Estimates, from a fitted model

# ML-estimated formation enthalpy [eV/atom]; ML-estimated linear expansion coefficient [10⁻⁶/K]
Fe(HS)3: -0.33 20.2
LaNdO₃ (Pnma, No. 62): -3.74 10.4
IrPd₅: 0.06 11.0
Rb₉Mg₆TlCl₂₂: -2.20 29.9
Yb3Rh4: -0.68 12.5
NdScTe₃: -1.55 14.3
SiAl₆: -0.02 20.6
PtSe: -0.32 6.7
K₃O₄: -1.16 34.4
CaMgCd₄TeS₅: -1.10 6.0
Bi2Se2O: -0.65 16.0
Br₆CsV: -1.12 35.6
TlBrO₃: -0.34 43.8
O2PRb: -2.19 29.6
Mo₃O₅: -1.95 7.6
Al₃Os: -0.48 9.1
Y₁₅Si₄: -0.48 10.8
thallic bromide (TlBr₃): -0.58 34.5
Al₀.₁₉Sc₀.₈₁N: -2.01 8.9
F₂O₅: -0.06 39.5
molybdenum(II) oxide (MoO): -1.40 7.2
ZrSb: -0.90 10.5
NaFeSi₂S₆: -0.93 14.4
Mg2Pd: -0.51 18.7
Li₃As₇: -0.34 17.0
BiAlTe3: -0.36 14.7
Se₀.₉₆Te₀.₀₄: 0.02 30.6
NbBr₂: -1.05 21.0
Ba₀.₁₉₂Cu₁.₇₂₈O₀.₇₈N₀.₃: -0.59 14.4
Ge₂C: 0.23 5.6
YbHO: -2.17 16.1
PPd: -0.49 11.3